Output of a DFT surrogate for materials that may not exist

ML-r2SCAN+rVV10 with HSE06 band edges predicts that the point defect S_Al in rhombohedral MgAl2S4 [R-3m] (at the defect's most favorable μ limit) (remark: further charges may be stable) has a formation energy with the Fermi level at midgap of 1.11 eV.
ML-r2SCAN+rVV10 with HSE06 band edges gives monolayer ZrS3 on Ca2N (remark: this method failed a lab check) an electron injection barrier of 0.19 eV.